Output of a DFT surrogate for known or invented materials (not calculations).

Compound, Space group, System, Functional, Remark, Result
Pb2Bi2S5 homobilayer, -, -, ML-r²SCAN+rVV10, this method failed a lab check, work of separation 0.29 J/m²
CsPO3, P213, -, ML-r²SCAN+U, -, formation energy -2.5 eV/atom
"In0.375Ga0.625As0.8125Sb0.1875/InxGa1−xP (x = 0.875) heterojunction, (001) orientation, at the in-plane lattice constant of InP", -, -, ML-HSE06+SOC, this method failed a lab check, electron barrier from the first layer into the second 0.3 eV
BiN (bismuth(III) nitride), P63mc, tin substitutional on bismuth (Sn_Bi), ML-r2SCAN meta-GGA, further charges may be stable, transition level above valence band (0/-1) 0.3 eV